Rough figures, taken from calculations and perturbed at random.

Method: approximate r2SCAN; property: migration energy (E$_m$) for three-dimensional transport; structure: Si$_{\mathrm{i}}$ migration in lanthanum aluminium oxide (R$\bar{3}$c, #167, rhombohedral, neutral charge state) (remark: r2SCAN's barrier changed by -0.34 eV from the smaller supercell to the larger, so it may not be converged in the cell's size); value: about 1.0 eV.
The entry for C$_{\mathrm{i}}$ migration in beryllium monoxide (P6$_3$mc, #186, wurtzite, 2- charge state) records the approximate r2SCAN migration energy (E$_m$) for three-dimensional transport as 1.83 eV.
Result for La$_{\mathrm{i}}$ migration in germanium(IV) oxide (P3$_1$21, #152, α-quartz, 3+ charge state), approximate r2SCAN level, [0 0 1] migration barrier: about 0.27 eV.
The approximate HSE06 result for the [0 0 1] migration barrier of vacancy-assisted diffusion of substitutional Ta on Hf sites in hafnium(IV) oxide (P2$_1$/c, #14, monoclinic, 3- charge state) is 3.49 eV.
The approximate r2SCAN number for the migration energy (E$_m$) for three-dimensional transport of vacancy-assisted diffusion of substitutional Mo on Ag sites in metallic silver is about 1.24 eV.
Next is Pt$_{\mathrm{i}}$ migration in beryllium monoxide (P6$_3$mc, #186, wurtzite, 2+ charge state), where approximate HSE06 puts the migration energy (E$_m$) for three-dimensional transport at 1.09 eV.
For vacancy-assisted diffusion of substitutional Sn on Zn sites in zinc monoselenide (neutral charge state), approximate r2SCAN gives the migration energy (E$_m$) for three-dimensional transport as 1.1 eV.
Approximate HSE06 | W$_{\mathrm{i}}$ migration in yttrium(III) fluoride (Pnma, #62, orthorhombic, 2+ charge state, unpaired electrons: 2) | [0 1 0] migration barrier | 1.6 eV
Result for vacancy-assisted diffusion of substitutional N on O sites in yttrium sesquioxide (Ia$\bar{3}$, #206, bixbyite, 1+ charge state), approximate HSE06 level, migration energy (E$_m$) for three-dimensional transport: about 1.5 eV.
The migration energy (E$_m$) for three-dimensional transport that approximate HSE06 assigns to W$_{\mathrm{i}}$ migration in strontium titanium trioxide (I4/mcm, #140, tetragonal, 6+ charge state) (remark: In r2SCAN a form with the displaced host atom further from the guest, or the host further rearranged, lies up to 0.1 eV below the lowest compact form) is about 3.3 eV.
